Within ML-HSE06, Ba2TiGeO6 in Cmc21 is found to have an estimated Eg of 4.9 eV.
NaBi7Nb4V4O24 in Cm was studied in ML-HSE06, where its estimated Eg equals 1.2 eV.
Within ML-HSE06, ScSbN in P4mm is found to have an estimated Eg of 0.0 eV.
ZnGa2Se2S2 in P42/mmc was studied in ML-HSE06, where its estimated Eg equals 2.2 eV.
YIn4N5 in Pnma was studied in ML-GW (G0W0 from r2SCAN), where its estimated Eg equals 1.0 eV.
Be2Zn2TeSeO2 in P-1 was studied in ML-HSE06, where its estimated Eg equals 2.5 eV.
Within ML-HSE06, ordered Ba0.25Ca0.75O2 in P2/c is found to have an estimated Eg of 4.7 eV.
Within ML-HSE06, ThGe3C2N8 in Pnma is found to have an estimated Eg of 3.8 eV.
ThAs8O18 in C2/c was studied in ML-HSE06, where its estimated Eg equals 5.3 eV.
Within ML-HSE06, TiMn3Al5SbRh8 in P4/mmm is found to have an estimated Eg of 0.0 eV.
RbLi2AsF6 in P1 was studied in ML-HSE06, where its estimated Eg equals 6.5 eV.
Within ML-HSE06, Ca2Cd3H10Cl10 in C2/m is found to have an estimated Eg of 5.1 eV.
Within ML-DD-RSH-CAM with spin-orbit coupling, RbAsS3 in Cc is found to have an estimated Eg of 3.6 eV.
RbAsF4 in P21 was studied in ML-HSE06, where its estimated Eg equals 6.6 eV.
Na4Li2Ca6Pt6O21 in P1 was studied in ML-HSE06, where its estimated Eg equals 3.4 eV.
Cs2Rb3AlTe2F16 in P3 was studied in ML-HSE06, where its estimated Eg equals 6.5 eV.
Within ML-PBE0, Sr7PbAu8Br32 in I422 is found to have an estimated Eg of 1.6 eV.
Within ML-HSE06, Li4Tl4Hg3PbCl24 in Immm is found to have an estimated Eg of 2.5 eV.
Tm2ZnO2Br4 in Pnnm was studied in ML-HSE06 (remark: 4f levels left out), where its estimated Eg equals 4.9 eV.
Within ML-HSE06, CsRbNa2ZrO4 in Ima2 is found to have an estimated Eg of 4.7 eV.
LaMg2TaN4 in I-42m was studied in ML-HSE06, where its estimated Eg equals 3.4 eV.
Within ML-HSE06, Pb3InNS3 in Pmn2_1 is found to have an estimated Eg of 1.4 eV.
NiB48As8 in Cm was studied in ML-GW (G0W0 from r2SCAN), where its estimated Eg equals 1.7 eV.
Within ML-HSE06, LiIn4AlSe3S5 in R3m is found to have an estimated Eg of 1.6 eV.